At the ML-r2SCAN with spin–orbit coupling level, orthorhombic Ba6 S2 Se1 Te3 (space group C222_1, no. 20) shows a spin-splitting energy ΔE (VB) of 0.00 meV.
According to ML-r2SCAN shifted to the HSE06 gap, monoclinic Ba1 Ge1 O8 P2 (space group C2/m, no. 12) has a long-wavelength birefringence of 0.027.
At the ML-r2SCAN+U shifted to the HSE06 gap level, Fe2MoO6 (space group P42/mnm) shows an α at 589 nm (direct transitions only) of 0.1 per μm.
According to ML-r²SCAN, LiTl(SeO4)2 (space group R-3) has a gap to the next-higher conduction band of 2.85 eV.
At the ML-r²SCAN level, rhombohedral Ga2 Rh1 Sc4 Zn1 (space group R-3m, no. 166) shows a λ_dip (reflectance) of 482 nm.
According to ML-r²SCAN, BaNi8Zn4 (space group I4/mmm) has a density of 8.27 g/cc.
According to ML-r²SCAN, rhombohedral B2 H8 K1 Tl1 (space group R-3m, no. 166) has a hole effective mass along the c axis of 0.93 m_0.
At the ML-r2SCAN+rVV10 level, tetragonal Ag1 In5 Te8 (space group P-42m, no. 111) shows a vibrational free energy at 600 K of -243 meV atom⁻¹.
According to ML-r²SCAN, triclinic Ho1 K1 Mg2 O2 Se3 Zn1 (space group P-1, no. 2) has a vibrational free energy at 50 K of 39.4 meV atom⁻¹.
At the ML-r²SCAN level, tetragonal Au4 La1 Ni2 (space group I4/mmm, no. 139) shows a plasmonic quality factor −ε_1/ε_2 at 633 nm of 0.21.
According to ML-r2SCAN+rVV10 and r2SCAN, MgAl2O3S (space group P1) has a largest longitudinal piezoelectric charge coefficient of 4.4 pC/N.
At the ML-r²SCAN level, monoclinic Mo3 N9 Sc2 Ti1 Zr6 (space group Cm, no. 8) shows a λ_dip (reflectance) of 563 nm.